Learned estimates of DFT results for known or invented materials

formula; symmetry; system; theory; remark; result
hexagonal ScB2(10-11) contact on tetragonal NdOCl(001); -; -; ML-r²SCAN+rVV10 with HSE06 band edges; "this method failed a lab check; 4f levels left out"; n-type Schottky barrier 1.6 eV
amorphous P₀.₅₈Ba₀.₄₂O₁.₇₃N₀.₀₉; -; -; ML-r2SCAN meta-GGA; a learned potential made the glass; εs 9
La3O4Se3Sr; Amm2, #38; -; ML-r²SCAN+U; -; shear modulus 28 GPa
P2S6Sr2; P2_1/c, #14; V_Sr center, Δμ at the growth limit of lowest defect ΔHf; ML-r²SCAN with HSE06 band edges; further charges may be stable; formation energy with the Fermi level at midgap 0.1 eV
rhombohedral Ba3V2O8(01-12) covered by tetragonal HgCdTe2(001) [zincblende (100)]; -; -; ML-r²SCAN+rVV10; this method failed a lab check; separation work 0.4 J/m^2
Ge2In3Te3Ti4Tl3; Pmma, #51; (100) surface; ML-r²SCAN+rVV10; -; electron work function 4.1 eV
Zr(C2O4)(OH)2; C2/c, #15; -; ML-r2SCAN meta-GGA; -; optical dielectric constant 3.1
(In2O3)0.493(GeO2)0.328(SnO2)0.179 glass; -; -; ML-r²SCAN+rVV10; a learned potential made the glass; Young's modulus E 103 GPa
InAlSb (In fraction 0.0625)/AlAsSb (Sb fraction 0.8125) (substrate: In0.375Al0.625Sb(001)); -; -; ML-HSE06 with spin–orbit coupling; this method failed a lab check; conduction band step from In0.0625Al0.9375Sb to AlAs0.1875Sb0.8125 -0.2 eV
Fe56Cu18Pt13B13 glass; -; -; ML-r2SCAN meta-GGA; a learned potential made the glass; E_form 0.0 eV/atom
SrSnO3/LaAl0.5Y0.5O3 (substrate: K0.5Na0.5TaO3(001)); -; -; an ML model of a dielectric-dependent hybrid with spin–orbit coupling; this method failed a lab check; conduction band step from SrSnO3 to LaAl0.5Y0.5O3 2.9 eV
Y2CoAs; Amm2; -; ML-r2SCAN meta-GGA; -; ΔEf -0.8 eV/atom